Approximate values from a learned model for possibly hypothetical materials (not first-principles results)

[ML-r2SCAN+rVV10] fcc Ag (110)/cubic Rb₂TeCl₆ (100), lattice match 3 (remark: this method failed a lab check): work of separation = 0.31 J/m²
[ML-r2SCAN with HSE06 band edges] β-Ga₂O₃ (2̄01) covered by LaGe (remark: this method failed a lab check): electron barrier = -0.26 eV
[ML-DFT-HSE06] ZnSrMgO₃ [C2/c, no. 15]: predicted band gap = 4.15 eV
[ML-r2SCAN+rVV10 with HSE06 band edges] hexagonal WSe₂ (0001)/hexagonal Na₃Sb (101̄0) interface: valence offset (film less substrate) = -0.97 eV
[ML-r2SCAN+rVV10] amorphous Sn₂₇.₆Al₄.₁Ge₂.₄O₆₆ (remark: a learned potential made the glass): formation energy = -1.87 eV/atom
[ML-DFT-HSE06] CdAl₂SnN₄ (110) [Pmn2₁, no. 31], from the bulk band edges: ionization potential = 5.93 eV
[ML-r2SCAN+rVV10] amorphous germanium-silicon-phosphorus-tellurium (23 at.% Ge, 33 at.% Si, 19 at.% P and 25 at.% Te) (remark: a learned potential made the glass): Young's modulus = 47.0 GPa
[ML-r2SCAN+rVV10] Cs₃La₂NpSe₆ [C2/m, no. 12]: energy of formation = -2.01 eV per atom
[ML-r2SCAN+rVV10] trigonal PtSe₂ (0001)/rhombohedral SrSn₂As₂ (0001) (remark: this method failed a lab check): work of separation = 0.43 J/m²
[ML-DFT-r2SCAN] Ca₂NiIrN₂ [Pmmm, no. 47]: resistivity at 300 K = 5.2 μΩ cm
[ML-r2SCAN with HSE06 band edges] Zn3InScO6 [R3m], V on Sc's site (remark: further charges may be stable): transition level above valence band (0/-1) = 3.44 eV
[ML-r2SCAN+rVV10] K₉Nb₂SbO₁₂ [C2/c, no. 15]: shear modulus = 25.6 GPa
[ML-r2SCAN+rVV10] amorphous Si82Li11B7 oxide (remark: a learned potential made the glass): Young's modulus = 63 GPa
[ML-DFT-r2SCAN] Mg₄FeCoH₁₃ [I4/m, no. 87]: energy of formation = -0.24 eV per atom
[ML-r2SCAN with HSE06 band edges] Mg₂NbN₃ [C2/c, no. 15], C replacing N (remark: further charges may be stable): transition level above valence band (+1/0) = 0.26 eV
[ML-r2SCAN+rVV10] monolayer GaTe on Ti3C2Cl2: unrelaxed work of separation = 0.21 J/m²
[ML-r2SCAN+rVV10 with HSE06 band edges] orthorhombic SrBi₂Ta₂O₉ (100)/trigonal HfS₂ (0001) interface: valence offset (film less substrate) = -1.53 eV
[ML-DFT-r2SCAN] amorphous Al₄₂.₄O₄₅.₅N₁₂.₁ (remark: a learned potential made the glass): formation energy = -2.65 eV/atom
[ML-r2SCAN+rVV10 with HSE06 band edges] orthorhombic AgCu₂PS₄ (110)/tetragonal AuI (001) interface: valence offset (film less substrate) = -0.27 eV
[ML-DFT-r2SCAN] Lu₃CuO₆ (001) [P1̄, no. 2]: surface energy = 1.14 J/m²
[ML-DFT-r2SCAN] LaSmAg₃Cl₂F₇ [P1, no. 1]: electronic permittivity by r2SCAN = 3.14
[ML-DFT-r2SCAN] SrLaCaTaO₆ [Pc, no. 7]: static permittivity = 25.6
[ML-r2SCAN+rVV10] Sb(0001) on KMgF3(110) (cubic perovskite structure) (remark: this method failed a lab check): work of separation = 0.23 J/m²
[ML-DFT-r2SCAN] TaV₄B₆ [Cmmm, no. 65]: predicted band gap = 0.00 eV
[ML-DFT-HSE06] LaGdCuTiO₆ (110) [P1, no. 1], from the bulk band edges: ionization potential = 6.20 eV
[ML-r2SCAN with HSE06 band edges] SiGe (100) covered by Cr₃Si (remark: this method failed a lab check): electron barrier = 0.68 eV
[ML-r2SCAN with HSE06 band edges] LuBiO3 [C2/c], C on O's site, in the growth that favours it most (remark: further charges may be stable): formation energy with Fermi level in mid gap = 5.30 eV
[ML-DFT-r2SCAN] Zr8TaO9 [I4/mmm]: shear modulus = 118 GPa
[ML-RPBE] Sc₂Zr₂Rh₃ (0001) [R3̄m, no. 166]: adsorption energy of N by RPBE = -1.31 eV
[ML-DFT-r2SCAN] Ti₂Ru₅ZnB₂ [P4/mbm, no. 127]: predicted band gap = 0.00 eV
[ML-r2SCAN with HSE06 band edges] β-Ga₂O₃ (001) covered by ZrZn (remark: this method failed a lab check): electron barrier = -0.04 eV
[ML-DFT-r2SCAN] ordered Si₁.₅Ge₀.₅C [P6₃/mmc, no. 194]: bulk modulus = 150 GPa